Surrogate-model predictions:

- YAg2Ni3 in P6/mmm, #191: ML-r²SCAN minimum reflectance of the dip 49.5 %
- YNiB4 in Pbam, #55: ML-r²SCAN minimum reflectance of the dip 35.8 %
- Al8Zn34In7 in P6_3/mcm, #193: ML-r²SCAN minimum reflectance of the dip 78.7 %
- Rh3Zn2B in P-3m1: ML-r²SCAN minimum reflectance of the dip 45.9 %
- AuRh2Al in Pmmm, #47: ML-r²SCAN minimum reflectance of the dip 52.5 %
- Sm5Y5Te8Se2 in P4/mmm, #123: ML-r²SCAN+rVV10 minimum reflectance of the dip 14.6 %
- Ba3Au2Ge3 in Fmmm: ML-r²SCAN minimum reflectance of the dip 33.4 %
- MoIr2Pt in Ama2, #40: ML-r²SCAN minimum reflectance of the dip 60.7 %
- W3CaC4 in R-3m, #166: ML-r²SCAN minimum reflectance of the dip 37.6 %
- FeIn2 in Fddd: ML-r²SCAN minimum reflectance of the dip 56.5 %
- NdCaAl in P-62m, #189: ML-r²SCAN minimum reflectance of the dip 49.3 %
- Ce3Zr3TiN8 in R-3m, #166: ML-r²SCAN minimum reflectance of the dip 20.3 %
- SrTaGa2Au3 in I4/m, #87: ML-r²SCAN minimum reflectance of the dip 48.6 %
- ScSeS in P4/nmm, #129: ML-r²SCAN minimum reflectance of the dip 26.6 %
- LaCoSi5 in P4/mmm, #123: ML-r²SCAN minimum reflectance of the dip 52.4 %
- ScHf6Mg in Amm2, #38: ML-r²SCAN minimum reflectance of the dip 51.8 %
- Nb3MoInB4 in Immm, #71: ML-r²SCAN minimum reflectance of the dip 48.2 %
- MgTi2N3 in Immm, #71: ML-r²SCAN minimum reflectance of the dip 17.1 %
- Mn3Zn4Fe4Ni6Ru3 in P-6m2, #187: ML-r²SCAN minimum reflectance of the dip 56.5 %
- Zr4CuGa3 in P6_3/mmc, #194: ML-r²SCAN minimum reflectance of the dip 43.0 %
- LaScAl4InN in P2/c: ML-r²SCAN minimum reflectance of the dip 54.7 %
- MnAl2V18Fe3 in Cm, #8: ML-r²SCAN minimum reflectance of the dip 56.5 %
- La15Sc7Ta7In9Ga in P4mm, #99: ML-r²SCAN minimum reflectance of the dip 51.0 %
- Rh2TiSb in I4/mmm: ML-r²SCAN minimum reflectance of the dip 48.8 %
- MgAu3Zn2 in P4/mmm, #123: ML-r²SCAN minimum reflectance of the dip 73.8 %
- Sc2Al2PtCuAg2 in P-4m2, #115: ML-r²SCAN minimum reflectance of the dip 34.2 %
- Hf4Ru5Ge in P4/mmm, #123: ML-r²SCAN minimum reflectance of the dip 46.9 %
- YScAu4 in Immm, #71: ML-r²SCAN minimum reflectance of the dip 38.6 %
- SrTiZr2N4 in R3m: ML-r²SCAN minimum reflectance of the dip 13.8 %
- Ti4MnSb2 in I4/mcm, #140: ML-r²SCAN minimum reflectance of the dip 44.2 %
- Sr2Rh4SnSb3 in P-4m2, #115: ML-r²SCAN+rVV10 minimum reflectance of the dip 35.3 %
- CaSc2PdCu2Sn3 in Amm2, #38: ML-r²SCAN minimum reflectance of the dip 45.9 %